Estimated by a model fitted to DFT

Task: estimate the estimated r²SCAN+rVV10 result for YB12(111)/LaCd(111).
Answer: interfacial work of separation 3.63 J m-2